Estimates for ideal, clean interfaces

- tetragonal ZrH2(112)/cubic CsPbCl3(110): surrogate r2SCAN+rVV10 (remark: this method failed a lab check: work of separation) separation work 1.03 J m-2
- face-centered cubic Pb(100)/cubic RbH(100): surrogate r2SCAN+rVV10 (remark: this method failed a lab check: work of separation) separation work 0.38 J m-2
- tetragonal Cu2WS4(001)/cubic perovskite SrMnO3(100): surrogate r2SCAN+rVV10 separation work 0.68 J m-2
- W(110) deposited on VSi2(0001): surrogate r2SCAN+rVV10 (remark: this method has passed no lab check, and failed one on pairs that react) ideal work of separation (W_sep) 5.36 J m-2
- NaCl-type NdTe(100)/hexagonal Ta2AlC(0001): surrogate r2SCAN+rVV10 separation work 2.2 J m-2
- tetragonal Y2BiO2(101)/monoclinic Ni3Sn4(20-1): surrogate r2SCAN+rVV10 separation work 1.62 J m-2
- wurtzite CuI(10-10)/tetragonal LuVO4(100): surrogate r2SCAN+rVV10 separation work 0.24 J m-2
- Hf(0001) deposited on BeO(11−20): surrogate r2SCAN+rVV10 (remark: this method failed a lab check: a work of adhesion's change between two substrates) ideal work of separation (W_sep) 1.22 J m-2
- Pm-3m ErMg(100) on Fddd BaAu2P4(001): surrogate r2SCAN+rVV10 (remark: this method failed a lab check: work of separation) separation work 2.92 J m-2
- wolframite-type NiWO4(120)/orthorhombic BaPdS2(010): surrogate r2SCAN+rVV10 separation work 0.92 J m-2
- antifluorite Rh2P(110)/rhombohedral CaCN2(11-20): surrogate r2SCAN+rVV10 (remark: this method failed a lab check: work of separation) separation work 0.86 J m-2
- Pm-3m TbZn(111) on R-3c AlF3(10-11): surrogate r2SCAN+rVV10 (remark: this method failed a lab check: work of separation) separation work 1.68 J m-2
- hexagonal MoC(11-20)/face-centered cubic Ag(100): surrogate r2SCAN+rVV10 separation work 2.59 J m-2
- orthorhombic perovskite SrNbO3(010)/cubic Laves phase MgCu2(100): surrogate r2SCAN+rVV10 separation work 1.77 J m-2
- Fm-3m Li2Te(111) on Fm-3m NaCl(110): surrogate r2SCAN+rVV10 separation work 0.4 J m-2
- tetragonal Mo2N(001)/tetragonal TlInTe2(110): surrogate r2SCAN+rVV10 (remark: this method failed a lab check: work of separation) separation work 1.72 J m-2
- cubic YZn(111)/Cu3Au-type HfIr3(111): surrogate r2SCAN+rVV10 separation work 3.79 J m-2
- tetragonal Sn(110)/stannite-type Cu2CdSnTe4(101): surrogate r2SCAN+rVV10 (remark: this method failed a lab check: work of separation) separation work 0.88 J m-2
- cubic YSe(100)/orthorhombic SrHfO3(010): surrogate r2SCAN+rVV10 (remark: this method failed a lab check: work of separation) separation work 1.45 J m-2
- tetragonal Si3Ge(112) [diamond structure (110)]/orthorhombic perovskite YScO3(001): surrogate r2SCAN+rVV10 separation work 1.96 J m-2
- Y(0001) on CaTiO3(001) (orthorhombic perovskite structure): surrogate r2SCAN+rVV10 (remark: this method failed a lab check: a work of adhesion's change between two substrates) ideal work of separation (W_sep) 2.24 J m-2
- TaN(11-20) [P-62m]/cubic Laves phase PrMg2(110): surrogate r2SCAN+rVV10 separation work 2.8 J m-2
- cubic Li2AgSb(100)/tetragonal Ba2SnO4(001): surrogate r2SCAN+rVV10 separation work 0.84 J m-2
- R-3m MoB2(10-11) on P-3m1 TiS2(0001): surrogate r2SCAN+rVV10 (remark: this method failed a lab check: work of separation) separation work 2.03 J m-2